Estimates from a network trained on simulations for known or invented materials

[ML-HSE06 + SOC] GaP1−xSbx (x = 0.625)/InxAl1−xAs (x = 0.6875) grown on InP(110) (remark: this method failed a lab check): VBO (first layer − the second layer) = 0.49 eV
[ML-HSE06 + SOC] InxGa1−xAs (x = 0.1875)/AlAs1−xPx (x = 0.125) grown on GaAs(001) (remark: this method failed a lab check): VBO (first layer − the second layer) = 0.71 eV